| Crystal | Symmetry | System | Theory | Remark | Result |
|---|---|---|---|---|---|
| amorphous Hf50La32Al18 oxide | - | - | ML-r2SCAN with HSE06's shift | a learned potential made the glass; this method failed a lab check | estimated optical band gap Eg from the Tauc plot 5.6 eV |
| I41/amd BaCu2O2(001) on R-3 LaCl3(0001) | - | - | ML-r2SCAN+rVV10 | this method failed a lab check | work of separation 0.4 J m-2 |
| SiMgZrOx glass (Si:Mg:Zr = 55:39:6) | - | - | ML-r2SCAN+rVV10 | a learned potential made the glass | energy of formation -3.0 eV/atom |
| LaTaO4 | I41md | temperature: 300 | ML-r2SCAN | - | isotopically pure average lattice thermal conductivity at 300 K (r2SCAN, BTE) 3.1 W m-1 K-1 |
| B₃GeHgTe₄ | P-3 | - | ML-r2SCAN | - | resistivity ρ at 300 K 50 uOhm cm |
| Bi₂Ni₂S₅ (bismuth nickel sulfide) | P-1 | - | ML-HSE06 | - | estimated band gap Eg 1.3 eV |
| Cu₂GeTe₃ | Pm | - | ML-HSE06 | - | estimated band gap Eg 0.0 eV |
| PtAl2 on 4H-SiC(000-1) | - | - | ML-r2SCAN with HSE06 band edges | this method failed a lab check | Schottky barrier height for electrons 1.4 eV |
| Ag(111)/Pd₂Si(11−21) stack | - | - | ML-r2SCAN+rVV10 | this method failed a lab check | work of separation 2.3 J m-2 |
| Ra₆AgS₅ (radium silver sulfide) | P-3m1 | (01-12) surface | ML-RPBE | - | H adsorption energy (RPBE) -0.2 eV |
| tetragonal SnO(001)/rhombohedral Al₂O₃(0001) interface | - | - | ML-r2SCAN+rVV10 with HSE06 band edges | - | valence band lineup (SnO measured from Al₂O₃) 2.7 eV |
| Zn-Au compound Zn₃Au | Pm-3m | Au and Zn on each other's sites, charge: 0 | ML-r2SCAN | - | total energy change on exchanging the positions of two nearby atoms 0.1 eV |